Machine-learning estimates for possibly hypothetical materials:

Q: What does ML-r²SCAN+D3 give for S0.72Ge0.19Si0.09 glass (remark: a learned potential made the glass)?
A: The per-atom formation energy is -0.3 eV per atom.

Task: estimate the ML-r²SCAN and r²SCAN+rVV10 result for ordered Rb0.5K2.5As (P3m1).
Answer: ε∞ 6.1